Machine-learning estimates, not calculations

With ML-r2SCAN+rVV10, we obtain for AgBr(100) on top of BeTe(100) a W_sep of 0.8 J/m2.

Calculations on YPd3(111) on top of ZnSe(110) with ML-r2SCAN+rVV10 (remark: this method failed a lab check: work of separation) yield a W_sep of 1.38 J/m2.

Calculations on I4/mmm NbGa3(112) on Fm-3m Al(100) with ML-r2SCAN+rVV10 yield a W_sep of 2.27 J/m2.

With ML-r2SCAN+rVV10, we obtain for ThGe(100) on top of GaO2H(100) (remark: this method failed a lab check: work of separation) a W_sep of 0.75 J/m2.

With ML-r2SCAN+rVV10, we obtain for PdAs2(110) on top of PdSe2(001) (remark: this method failed a lab check: work of separation) a W_sep of 0.62 J/m2.

Calculations on Fm-3m Pt(110) on Pna21 CdP2(100) with ML-r2SCAN+rVV10 (remark: this method failed a lab check: work of separation) yield a W_sep of 2.76 J/m2.

With ML-r2SCAN+rVV10, we obtain for ZrN(100) on top of ZnAl2S4(100) (remark: this method failed a lab check: work of separation) a W_sep of 1.32 J/m2.

Calculations on Fm-3m ZrN(100) on Pm-3n Cr3Si(100) with ML-r2SCAN+rVV10 yield a W_sep of 3.85 J/m2.